All results below come from a machine-learned surrogate that estimates what the named method would give; none is a calculation or measurement. Some random noise has been added.

For the first-neighbour pair formed by the Si-on-In substitution and one Mn atom in an interstitial position in zinc-blende InP, the neutral-pair binding energy at the estimated HSE06 level of theory is about 0.57 eV.
This section concerns a pair of adjacent defects in Si3N4 (P63/m) comprising a single S atom replacing N and an interstitial N atom, whose neutral-pair binding energy in estimated HSE06 is 2.8 eV.
In this work, the binding energy (energy released when two neutral defects form a neutral pair) for the Re-on-Ga substitution in the first coordination shell of Re at a site normally held by Ga in In0.5Ga0.5As, with In and Ga in alternate (001) planes (the real alloy is mostly random) at the estimated HSE06 level is about 0.8 eV.
For BAs (F-43m) with the Ca-on-B substitution sitting right next to the C interstitial (remark: all defects neutral), the estimated HSE06 binding energy is 1.6 eV.
The estimated HSE06 result for the pair stabilization energy (energy saved by combining two neutral defects into a neutral complex) of interstitial Sc next to one Si atom in place of a host Sc atom in Sc2O3 (Ia-3) is about 0.8 eV.
We report the estimated HSE06 binding energy (cost of moving the two defects far apart, all species neutral) for a single vanadium interstitial and Ni at an interstitial site on neighbouring sites in LaAlO3 (R-3c) as 0.97 eV.
Modelling a single B atom replacing Hf immediately neighbouring Co on the Zr sublattice in HfZrO4 with estimated HSE06, one finds that the defect binding energy (pair and separate parts all uncharged, positive means bound) is 0.03 eV.
